Estimated by a model fitted to DFT

ML-predicted HSE06 predicts that the Zn_B-Li_i pair in hexagonal BN has an energy gain upon Zn_B(-1) + Li_i(+1) → Zn_B–Li_i(0) of 1.86 eV.